Throughout this document, values are a machine-learned model's estimates of what the named functional would produce, not calculations or measurements. Some random noise has been added.

Method: ML-HSE06; property: full dissociation energy (cost of separating the cluster into a vacancy and individual dopants, all neutral); structure: a single N2BeV defect in Si (Fd-3m); value: 6.0 eV.
Here the binding energy (cost of moving the two defects far apart, all species neutral) for Sc occupying one W site with a single Ta atom replacing W as its nearest neighbour in WSe2 (P63/mmc) is given by ML-HSE06 as 0.32 eV.
Entry for Pd(001) on orthorhombic perovskite-type NaTaO3(120) with Mn at 12.3 atoms per nm² trapped beneath the film (remark: this method failed a lab check: a work of adhesion's change between two substrates): ML-r2SCAN+rVV10 relaxed film-substrate work of separation = about 1.7 J/m².
Here the segregation energy (energy change on moving the dopant from inside the semiconductor to its most stable interface site) for S on the Si sublattice at the plane of contact between ZrGe and Si(001) (remark: an idealized interface) is given by ML-r2SCAN as -2.86 eV.
The ML-HSE06 functional places the trapping energy (energy released when the neutral cluster binds one more neutral interstitial) for the complex formed when an interstitial Cl atom joins the dopant-decorated vacancy Si2V in germanium at 3.0 eV.
The value we adopt for the ML-HSE06 pair binding strength (energy by which the neutral pair lies below its separate neutral constituents) of Mg occupying one Si site directly beside Pd at a site normally held by Si in SiGe, ordered as zinc blende (the real alloy is random) is about 0.10 eV.
The short answer is that the ML-HSE06 neutral-state binding energy for SiGe, ordered as zinc blende (the real alloy is random) containing an interstitial Ni atom and an extra Zr atom between lattice sites as nearest neighbours is 0.9 eV.
Note on one Au atom in an interstitial position held at the dopant-decorated vacancy In2V in silicon: incremental binding energy (separate cluster and interstitial minus the combined complex, all neutral) with ML-HSE06 is 4.25 eV.
